# A fitted model's guesses for possibly hypothetical materials (not first-principles results)

ML-r2SCAN+rVV10 gives BL CdCl₂ (remark: this method failed a lab check) a work of separation of 0.18 J m-2. ML-r2SCAN+rVV10 predicts that Ge–As–Sb–Se glass (19 at.% Ge, 35 at.% As, 20 at.% Sb and 26 at.% Se) (remark: a learned potential made the glass) has a gravimetric density of 5.1 g/cm³. ML-r2SCAN gives MoP in contact with BeTe(001) a specific interfacial energy of 1.5 J m-2. ML-r2SCAN gives silicon aluminum oxide glass (Al/(Si+Al) = 0.16) (remark: a learned potential made the glass) an energy of formation (E_form) of -2.9 eV/atom. ML-r2SCAN+U gives BiMg3V16O36 in P1 a B0 of 91 GPa. ML-r2SCAN predicts that Ta7Mo12Br20 in R-3m has a modulus of rigidity of 12 GPa. an ML model of a dielectric-dependent hybrid+SOC predicts that the β-In₀.₂₅Al₀.₇₅GaO₃/β-Ga₁.₅In₀.₅O₃ interface grown on β-Al₁.₂₅In₀.₅Ga₀.₂₅O₃(001) (remark: this method failed a lab check) has an Ev(β-Al₀.₇₅In₀.₂₅GaO₃) - Ev(β-In₀.₅Ga₁.₅O₃) of -0.1 eV. ML-r2SCAN gives LiTlTcF6 in P1 an effective hole mass of 25 m_0. ML-r2SCAN predicts that Co₃ZnSc₃Si₉ in P3̄m1, No. 164 has a ρ(300 K) of 30 μΩ·cm. ML-r2SCAN gives Li on 6H-SiC(000-1) a specific interfacial energy of 1.2 J m-2. ML-r2SCAN+U gives Ti₂BaO₄ in C222₁, No. 20 (at a temperature of 300 K) a lattice contribution to thermal conductivity in the isotopically pure limit of 5 W m-1 K-1. ML-r2SCAN on a learned potential's paths gives O vacancy migration in Ca₂P₂O₇·H₂O in P2₁/c, No. 14 (ion charge: -2, path: the easiest) a migration barrier of 0.7 eV.